## rhombohedral lithium metaniobate (LiNbO3) [R-3, #148], hydrogen interstitial (H_{i})
ML-DD-RSH-CAM results
remark: further charges may be stable
(+/0) thermodynamic transition level below the conduction band edge: 1.77 eV

## orthorhombic MgZnSe2 [Pmn21, #31], silver at the zinc position (Ag_{Zn})
ML-r2SCAN+rVV10, against HSE06's band edges results
deepest defect energy level (above the VBM or below the CBM, whichever is closer): 1.05 eV

## tetragonal dilanthanum tritelluride (La2Te3) [P42/nmc, #137]
ML-r2SCAN+rVV10 shifted to the HSE06 gap results
maximum theoretical PV efficiency for a 0.5-micrometer-thick absorber (direct absorption only): 12.9 %

## orthorhombic calcium molybdenum oxide (CaMoO4) [Cmcm, #63]
ML-r2SCAN shifted to the HSE06 gap results
optical anisotropy Δn in the long-wavelength limit: 0.056

## Ba2Zr3O8 [C2/m]
ML-DFT (r2SCAN) results
K: 103 GPa

## TiVCaFe [P4mm]
ML-DFT (r2SCAN) results
unscreened intraband plasma energy: 2.91 eV

## triclinic CaDy10Ga6Sb2Au4 [P1, #1]
ML-DFT (r2SCAN) results
interband contribution to ε2 at 2 eV: 18.9

## orthorhombic ScMg2Al4 [Cmmm, #65]
ML-DFT (r2SCAN) results
400–700 nm absorption cross section per volume of a sphere in water in the small-particle limit: 10.0 μm²/μm³

## monoclinic RaSbPPbO8 [C2/m, #12]
ML-r2SCAN+U shifted to the HSE06 gap results
maximum theoretical PV efficiency for a 0.5-micrometer-thick absorber (direct absorption only): 0.7 %

## hexagonal Pd6Sn2S [P-62m, #189]
ML-DFT (r2SCAN) results
reflectance at the dip minimum: 48.3 %

## C4H2O2SCl2 [C2/c], at 300 K
ML-DFT (r2SCAN) results
90% thermal conductivity accumulation frequency: 161 cm⁻¹

## La3CrAl [Fm-3m]
ML-DFT (r2SCAN) results
stiffness coefficient c44: 27.2 GPa